Values estimated by a neural network for materials that may not exist (not first-principles results).

Within ML-DFT-r2SCAN, orthorhombic Ga5InMg6 in Cmm2 is found to have a cohesion energy of 2.3 eV/atom.